Estimated by a model fitted to DFT

formula  symmetry  case  theory  remark  result
monoclinic ZrO2  P21/c  C on O's site next to interstitial Li  estimated HSE06  -  association energy for C_O(0) + Li_i(+1) → C_O–Li_i(+1) 0.41 eV
anatase TiO2  -  S replacing an O atom beside Ca substituting for Ti  ML-HSE06  -  energy released by the reaction Ca_Ti(-2) + S_O(+6) → Ca_Ti–S_O(+4) 1.6 eV
germanium  -  nearest-neighbor pair of an extra, interstitial Fe atom and a N_Ge substitution  surrogate HSE06  -  binding energy (positive if they attract) (Fermi level at mid-gap) 1.4 eV
β-Ga2O3  -  Cl_i interstitial beside germanium in place of one gallium atom  ML-estimated HSE06  -  binding energy (positive if they attract) (Ge_Ga(+1) + Cl_i(+1) → Ge_Ga–Cl_i(+2)) -0.46 eV
4H-SiC  -  P_Si substitutional defect and Se on the C sublattice side by side  estimated HSE06  -  reaction energy gain for P_Si(+1) + Se_C(0) → P_Si–Se_C(+1) 0.98 eV
wurtzite ZnO  P63mc  nearest-neighbor pair of a S_O substitution and aluminum substituting for zinc  ML-estimated HSE06  -  binding energy with the Fermi level at mid-gap -0.33 eV
monoclinic HfO2  P21/c  Na at a Hf site beside substitutional Ba on the Hf sublattice  ML-HSE06  shallow levels aren't counted  charge transition level (0/-1) below the conduction band minimum 4.79 eV
ZnTe  -  interstitial Br atoms in the -1 charge state, zinc-blende  ML-estimated r2SCAN  -  long-range migration barrier 0.92 eV
bixbyite Y2O3  -  one K atom in an interstitial position in the first coordination shell of the N-on-O substitution  surrogate HSE06  -  binding energy (positive if they attract) (Fermi level at the conduction band's bottom) 0.12 eV
rutile SnO2  P42/mnm, #136  vanadium hopping between interstitial positions, q=+5  ML-r2SCAN  -  migration barrier 0.67 eV
cubic BN  -  zirconium on the boron site paired with a Co_i interstitial  ML-HSE06  shallow levels aren't counted  0/-1 ionization level above the VBM 5.19 eV
La2O3  -  Cu_int(0), hexagonal  surrogate HSE06  -  activation energy for migration 0.44 eV
ZrSiO4  I41/amd  nearest-neighbour configuration of an interstitial Co atom and Zn on the Zr sublattice  ML-HSE06  -  pair binding energy (Zn_Zr(-2) + Co_i(+2) → Zn_Zr–Co_i(0)) 2.48 eV
HfZrO4  Pc  Ga-on-Hf substitution next to a single Sc atom replacing Hf, an ordered alloy  surrogate HSE06  -  complex binding energy, Ga_Hf(0) + Sc_Hf(0) → Ga_Hf–Sc_Hf(0) 0.82 eV
α-quartz SiO2  -  Se interstitial with charge -2  ML-estimated r2SCAN  -  long-range migration barrier 0.49 eV
zinc-blende CdTe  F-43m  nearest-neighbor pair of Ti on the Cd site and Ge replacing a Cd atom  ML-HSE06  -  binding energy, neutral complex from neutral partners 0.2 eV